Machine-learning estimates for possibly hypothetical materials.

cubic CsF(110) on rhombohedral Sb2Te3(0001) was studied in ML-r2SCAN+rVV10 with HSE06 band edges, where its conduction-band offset (film minus the substrate) equals 4.72 eV. I4/mcm TlSe(110) on P63/mmc MoS2(0001) was studied in ML-r2SCAN+rVV10 with HSE06 band edges, where its conduction-band offset (film minus the substrate) equals 0.09 eV. SiC(110) (F-43m) on orthorhombic SrV2O6(001), fit 3 was studied in ML-r2SCAN+rVV10 with HSE06 band edges, where its conduction-band offset (film minus the substrate) equals 0.38 eV. cubic GaAs(110) on orthorhombic LaYO3(001) was studied in ML-r2SCAN+rVV10 with HSE06 band edges, where its conduction-band offset (film minus the substrate) equals -2.34 eV. Within ML-r2SCAN+rVV10 with HSE06 band edges, cubic SrZrO3(100) on cubic CuI(110) is found to have a conduction-band offset (film minus the substrate) of 0.55 eV. cubic Sr3BiN(110) on tetragonal CuInTe2(110) was studied in ML-r2SCAN+rVV10 with HSE06 band edges, where its conduction-band offset (film minus the substrate) equals 0.46 eV. cubic CaS(100) on tetragonal TlInSe2(100), fit 2 was studied in ML-r2SCAN+rVV10 with HSE06 band edges, where its conduction-band offset (film minus the substrate) equals 2.20 eV. Within ML-r2SCAN+rVV10 with HSE06 band edges, trigonal MgCl2(0001) on hexagonal CdS(0001)A is found to have a conduction-band offset (film minus the substrate) of 1.90 eV. rhombohedral MoS2(0001) on rhombohedral LaAlO3(10-14) was studied in ML-r2SCAN+rVV10 with HSE06 band edges, where its conduction-band offset (film minus the substrate) equals -1.97 eV. Fd-3m MgAl2O4(100) on C2/m Ga2O3(100), fit 2 was studied in ML-r2SCAN+rVV10 with HSE06 band edges, where its conduction-band offset (film minus the substrate) equals 2.43 eV. cubic PbF2(111) on tetragonal OsAl2(110) was studied in ML-r2SCAN+rVV10 with HSE06 band edges, where its conduction-band offset (film minus the substrate) equals 0.86 eV. hexagonal GaN(10-10) on tetragonal CuInS2(101) was studied in ML-r2SCAN+rVV10 with HSE06 band edges, where its conduction-band offset (film minus the substrate) equals 0.97 eV. Within ML-r2SCAN+rVV10 with HSE06 band edges, orthorhombic FeP2(101) on cubic VFeSb(100) is found to have a conduction-band offset (film minus the substrate) of 0.26 eV. Fm-3m AgBr(100) on P-3m1 BaMg2As2(0001) was studied in ML-r2SCAN+rVV10 with HSE06 band edges, where its conduction-band offset (film minus the substrate) equals -0.44 eV. Within ML-r2SCAN+rVV10 with HSE06 band edges, P2/c ZnWO4(010) on I4/mmm K2HgO2(001) is found to have a conduction-band offset (film minus the substrate) of -1.02 eV. Within ML-r2SCAN+rVV10 with HSE06 band edges, trigonal MgBr2(0001) on orthorhombic BaMgF4(010), fit 2 is found to have a conduction-band offset (film minus the substrate) of -1.87 eV. monoclinic BiS2(110) on P2O5(101) (P212121) was studied in ML-r2SCAN+rVV10 with HSE06 band edges, where its conduction-band offset (film minus the substrate) equals -1.74 eV. Within ML-r2SCAN+rVV10 with HSE06 band edges, I-42d CuAlSe2(110) on P3221 SiO2(01-11) is found to have a conduction-band offset (film minus the substrate) of -2.23 eV. rhombohedral RbNdS2(0001) on trigonal MgO2H2(0001) was studied in ML-r2SCAN+rVV10 with HSE06 band edges (remark: 4f levels left out), where its conduction-band offset (film minus the substrate) equals -0.45 eV. tetragonal Na2HgO2(001) on tetragonal ZnP2(001) was studied in ML-r2SCAN+rVV10 with HSE06 band edges, where its conduction-band offset (film minus the substrate) equals -0.39 eV. Within ML-r2SCAN+rVV10 with HSE06 band edges, cubic ZrO2(110) on cubic ZnAl2O4(110) is found to have a conduction-band offset (film minus the substrate) of -1.00 eV. Within ML-r2SCAN+rVV10 with HSE06 band edges, orthorhombic ThS2(001) on cubic InP(110) is found to have a conduction-band offset (film minus the substrate) of -0.16 eV. Within ML-r2SCAN+rVV10 with HSE06 band edges, cubic TmNiSb(110) on hexagonal K3Bi(0001) (remark: 4f levels left out) is found to have a conduction-band offset (film minus the substrate) of 0.68 eV. Within ML-r2SCAN+rVV10 with HSE06 band edges, P-3m1 Ge2Sb2Te5(0001) on P42/mnm SnO2(100) is found to have a conduction-band offset (film minus the substrate) of 0.84 eV. orthorhombic InVO4(010) on cubic PbSe(111) was studied in ML-r2SCAN+rVV10 with HSE06 band edges, where its conduction-band offset (film minus the substrate) equals 0.18 eV. Pnma Ca2Ge(011) on Fm-3m Rb2Te(111) was studied in ML-r2SCAN+rVV10 with HSE06 band edges, where its conduction-band offset (film minus the substrate) equals 0.58 eV. Within ML-r2SCAN+rVV10 with HSE06 band edges, Ibam Ba2ZnBi2(010) on I-42d ZnGeAs2(101) is found to have a conduction-band offset (film minus the substrate) of -0.30 eV. Within ML-r2SCAN+rVV10 with HSE06 band edges, cubic K2SnCl6(110) on cubic NaBr(110) is found to have a conduction-band offset (film minus the substrate) of -2.89 eV. rhombohedral CrCl3(0001) on monoclinic PbTi3O7(001) was studied in ML-r2SCAN+rVV10 with HSE06 band edges, where its conduction-band offset (film minus the substrate) equals -0.95 eV. Within ML-r2SCAN+rVV10 with HSE06 band edges, Fd-3m ZnAl2O4(100) on Fddd Ag2SO4(111), fit 2 is found to have a conduction-band offset (film minus the substrate) of 2.06 eV. Within ML-r2SCAN+rVV10 with HSE06 band edges, HfO2(001) (Pbca) on trigonal SrMg2Sb2(10-11), fit 2 is found to have a conduction-band offset (film minus the substrate) of 0.21 eV. orthorhombic ScAlN2(010) [wurtzite (10-10)] on orthorhombic CsS(011), fit 3 was studied in ML-r2SCAN+rVV10 with HSE06 band edges, where its conduction-band offset (film minus the substrate) equals 1.70 eV.